Estimates, from a fitted model

# ML-estimated volume per atom [Å³]; ML-estimated formation enthalpy per atom [eV atom⁻¹]
KBa4Al2B8Br3O18 is 14.50 -2.92
Cs2NaIrC6N6 is 20.2 -0.25
Zn2NCl0.14Br0.86 is 17.99 -0.66
Ge2H18C6S (space group No. 15) is 10.36 -0.08
LaYbTe3 (space group No. 62) is 32.8 -1.64
KInF4 is 15.87 -2.90
Cs2PtC4Cl2N4 is 22.9 -0.41
RbLaSiS4 is 26.5 -1.72
Li0.75Ag0.25F is 10.53 -2.66
Sr3Fe2RuO9 is 11.95 -2.28
K4Tl2O5 is 19.28 -1.28
CoSeH8C2N2O4 is 9.90 -0.67
BaCaSiS4 is 24.7 -1.86
Ba3Tm2O5I2 is 22.4 -3.22
CoH8C2Br2N4O2 is 11.87 -0.53
Ag2Se9Pd14 is 17.30 -0.30